Provenance: each value below was estimated by a machine-learned model emulating the named method, and none was calculated or measured. Some random noise has been added.

The predicted relaxed adhesion energy (work per area to split the interface, minimized over which surface keeps the impurity) for an overlayer of Rh(111) on Sr-terminated SrHfO$_3$(101) with 5.3 atoms/nm² of B at the buried interface (remark: not checked against measurements), using ML-estimated r2SCAN meta-GGA, is 2.3 J/m^2.
With ML-estimated r2SCAN meta-GGA, the relaxed interfacial work of separation for Pb(111) in contact with B-terminated VB$_2$(0001) across an interface containing an amount of B equivalent to 0.86 ML (remark: not checked against measurements) is about 0.8 J/m^2.
With exchange and correlation described by ML-estimated r2SCAN meta-GGA, the relaxed adhesion energy (work per area to split the interface, minimized over which surface keeps the impurity) for tetragonal zirconia-type ZrO$_2$(101) coated with Bi(0001), with F at a coverage of 1.57 ML at the boundary (remark: not checked against measurements) is 0.70 J/m^2.
We report the ML-estimated r2SCAN+rVV10 interfacial work of separation (both surfaces relaxed, impurity retained by the one that binds it more strongly) for MgO(110) coated with Pd(001), with Ti at 4.0 atoms per nm² at the boundary (remark: this method failed a lab check: a work of adhesion's change between two substrates) as 2.31 J/m^2.
The work of separation obtained with ML-estimated r2SCAN meta-GGA for O-terminated PdCoO$_2$(0001) covered first with 12.5 atoms of H per square nanometre and then with Ru(0001) (remark: not checked against measurements) is 1.20 J/m^2.
Method: ML-estimated r2SCAN meta-GGA; property: interfacial work of separation (both surfaces relaxed, impurity retained by the one that binds it more strongly); structure: Ni(111) in contact with LaOBr(001) across an interface containing 11.6 atoms of B per square nanometre (remark: not checked against measurements); value: 0.01 J/m^2.
For reference, the ML-estimated r2SCAN meta-GGA relaxed separation work (lower of the values for leaving the impurity on the film or on the substrate) for the Al(111)-on-MoSi$_2$(001) interface carrying 9.8e14 S atoms per square centimetre (remark: not checked against measurements) is 0.3 J/m^2.
Applied to a film of Mo(110) on Ta$_3$N$_5$(110) with 0.31 ML of H at the interface (remark: not checked against measurements), ML-estimated r2SCAN meta-GGA gives the work of separation (relaxed separated slabs minus the joined interface, per unit area, with the impurity on its preferred side) as 1.6 J/m^2.
The ML-estimated r2SCAN+rVV10 prediction for the work of separation after relaxation of the Ni(111)/baddeleyite-type ZrO$_2$(111) interface after the addition of 10.1 atoms of S per square nanometre (remark: this method failed a lab check: a work of adhesion's change between two substrates) is 0.3 J/m^2.
The relaxed interfacial work of separation that ML-estimated r2SCAN+rVV10 assigns to an overlayer of Au(111) on Mo-terminated MoB$_2$(0001) with a sheet density of 1.8e14 S atoms per cm² at the buried interface (remark: this method has passed no lab check, and failed one on pairs that react) is 3.22 J/m^2.
The value we adopt for the ML-estimated r2SCAN+rVV10 relaxed interfacial work of separation of Au(111) on Nb$_2$O$_5$(111) with B at 7.9 atoms per nm² trapped beneath the film (remark: this method failed a lab check: a work of adhesion's change between two substrates) is 1.6 J/m^2.
For the Cu(111)/Ti-terminated TiB$_2$(0001) boundary decorated with N at an areal density of 11.2 nm^-2 (remark: this method has passed no lab check, and failed one on pairs that react), the film-substrate work of separation (including relaxation, with the impurity remaining on the surface where it is more stable) at the ML-estimated r2SCAN+rVV10 level of theory is 2.50 J/m^2.
The entry for Rh(111) on OsO$_2$(101) with 4.1e14 F atoms per square centimetre where the two meet (remark: not checked against measurements) records the ML-estimated r2SCAN meta-GGA relaxed separation work (lower of the values for leaving the impurity on the film or on the substrate) as about 1.05 J/m^2.
What does ML-estimated r2SCAN+rVV10 give for the interfacial work of separation (both surfaces relaxed, impurity retained by the one that binds it more strongly) of a film of Pd(001) on Y$_2$SiO$_5$($\bar{1}$11) with Zr at an areal density of 10.6 nm^-2 at the interface (remark: this method failed a lab check: a work of adhesion's change between two substrates)? about 1.90 J/m^2.
Within the ML-estimated r2SCAN meta-GGA approximation, the work of adhesion (energy per area to part the interface into relaxed surfaces, leaving the impurity where the energy is lower) for a layer of TiAl(101) on a substrate of BeAl$_2$O$_4$(101) with 4.4e14 C atoms per square centimetre sandwiched between them (remark: not checked against measurements) takes the value 1.7 J/m^2.
With exchange and correlation described by ML-estimated r2SCAN+rVV10, the relaxed adhesion energy (work per area to split the interface, minimized over which surface keeps the impurity) for the Bi(0001)/NiSi(111) boundary decorated with 12.3 atoms/nm² of B (remark: this method has passed no lab check, and failed one on pairs that react) is 0.7 J/m^2.
Note on Pt(111) deposited over a sheet density of 6.3e14 N atoms per cm² on Pt-terminated PtCoO$_2$(0001) (remark: not checked against measurements): relaxed interfacial work of separation with ML-estimated r2SCAN meta-GGA is 2.38 J/m^2.
This section concerns the Al$_3$Sc(111)/AlF$_3$(01$\bar{1}$2) boundary decorated with B at 9.7 atoms per nm² (remark: not checked against measurements), whose relaxed separation energy per unit area in ML-estimated r2SCAN meta-GGA is 0.5 J/m^2.
